Approximate values from a learned model for known or invented materials

We ran ML-HSE06 with spin–orbit coupling on GaAs/In0.75Al0.25As on GaAs(001) (remark: this method failed a lab check) and found that its band offset CBM(In0.75Al0.25As) − CBM(GaAs) is -0.2 eV.

When Rb3Ni5ZnAs6 (space group Imm2) is calculated with ML-r²SCAN+rVV10, the shear modulus is 19 GPa.

When Rh vacancy migration in Rh2SnSb (space group I4/mmm, No. 139) (path: the easiest) is calculated with ML-r²SCAN on a learned potential's paths, the E_mig is 2.1 eV.

When Ca2MgScIn12 (space group P3m1, No. 156) is calculated with ML-r²SCAN, the plasma frequency is 4.9 eV.

We ran ML-HSE on ordered Hg0.75Mg0.25S (space group P-43m, No. 215) and found that its estimated band gap Eg is 1.4 eV.

When Ti5Al3C (space group P63/mcm, No. 193) is calculated with ML-r²SCAN, the ρ(300 K) is 100 uOhm cm.

We ran ML-r²SCAN+rVV10 on the (11-21) surface of CsNa2PrSb2O6 (space group P-3) and found that its γ_surf is 0.6 J m⁻².

When Ca3LaO4 (space group C2/m) is calculated with ML-r²SCAN, the incompressibility is 116 GPa.

When BaNiF6 (space group R-3) is calculated with ML-HSE, the E_f is -2.6 eV/atom.

We ran ML-r²SCAN on Zr5Pd (space group P4/mmm, No. 123) and found that its shear modulus is 37 GPa.

We ran ML-r²SCAN on AuSn on an AlAs(001) substrate and found that its interfacial energy is 0.7 J m⁻².

When a neutral Ni vacancy in ErNiAl4 (space group Cmcm) (Ni-rich) is calculated with ML-r²SCAN, the formation enthalpy is 2.3 eV.

When Ga4Ge3 (20-1) (space group C2/m, No. 12) is calculated with an ML model of the study of adsorption in HSE06+D4 (starting from r²SCAN's structures), the energy change on hydrogen adsorption using the HSE06 hybrid functional with Grimme's D4 dispersion is 0.0 eV.

When glassy Ge21Te8Se45S26 is calculated with ML-r²SCAN+rVV10 (remark: a learned potential made the glass), the formation energy is -0.1 eV/atom.

When RhCr2 (space group Pnma, No. 62) is calculated with ML-r²SCAN, quasi-harmonic to first order, the r2SCAN-calculated average linear thermal expansivity at T = 300 K is 11 10⁻⁶/K.

When orthorhombic ZrSi(010)/orthorhombic MgTe2O5(001) is calculated with ML-r²SCAN+rVV10 (remark: this method failed a lab check), the interfacial work of separation is 1.5 J m⁻².

We ran ML-r²SCAN on Cs2Ta3ReO12 (space group P4332, No. 212) and found that its electron effective mass is 2.8 m_e.

We ran ML-r²SCAN on the (10-14) surface of Cs2VW3O12 (space group R-3m) and found that its ionisation energy is 5.1 eV.

When the In_Sn defect in ordered Sn0.5Ge0.5Te (space group R3m, No. 160) (in the growth regime where the defect forms most readily) is calculated with ML-r²SCAN+rVV10 with HSE06 band edges (remark: further charges may be stable), the defect formation energy E^f for a mid-gap Fermi level is 0.2 eV.

We ran ML-r²SCAN on Gd3BiO4Cl4 (space group P-1, No. 2) (remark: without LO-TO splitting) and found that its ω_max(Γ) is 585 1/cm.

When Ca3ZnSn2 (space group Pnma, No. 62) is calculated with ML-r²SCAN, the incompressibility is 38 GPa.

We ran ML-r²SCAN on a neutral S vacancy in Bi4PtS3 (space group P63/mmc) (S-rich) and found that its formation enthalpy is 1.3 eV.

When RuB2 on an AlP(001) substrate is calculated with ML-r²SCAN, the interfacial energy is 1.6 J m⁻².

When double-layer MnAs2Se4 is calculated with ML-r²SCAN+rVV10 (remark: this method failed a lab check), the work of adhesion is 0.31 J m⁻².

When glassy Mg27Si48B25 is calculated with ML-r²SCAN (remark: a learned potential made the glass; the modulus is about 15% above a fully relaxed glass's), the Young's modulus of elasticity is 90 GPa.

We ran ML-r²SCAN on MoTe3O12 (space group P-1, No. 2) and found that its incompressibility is 95 GPa.

When a hexagonal PdTe(0001)/rhombohedral NiTiO3(0001) stack is calculated with ML-r²SCAN+rVV10 with HSE06 band edges (remark: this method failed a lab check), the Schottky barrier Φn is 2.1 eV.

When a NiSi2(110) contact to monolayer InSe is calculated with ML-r²SCAN+rVV10, the Wad (unrelaxed) is 0.3 J m⁻².

We ran ML-r²SCAN on a learned potential's paths on Cu migration by the vacancy mechanism in V7FeCu2SnS12 (space group Pnc2) (charge: 1, path: the easiest) and found that its E_mig is 0.7 eV.

When a β-AlGaO3/β-In0.25Al0.75GaO3 heterostructure, coherently strained to (001)-oriented β-Al0.5Ga1.5O3 is calculated with an ML model of a dielectric-dependent hybrid with spin–orbit coupling (remark: this method failed a lab check), the band offset CBM(β-Al0.75In0.25GaO3) − CBM(β-AlGaO3) is -0.5 eV.

We ran ML-r²SCAN on KCaWReO8 (11-1) (space group P21, No. 4) and found that its ionisation energy is 7.1 eV.

We ran ML-r²SCAN with hybrid band edges on amorphous Al0.5Ge0.5O1.5N0.17 on monolayer MoSe2 (remark: a learned potential made the glass; this method failed a lab check) and found that its conduction-edge offset (Al0.5Ge0.5O1.5N0.17 relative to MoSe2) is 0.6 eV.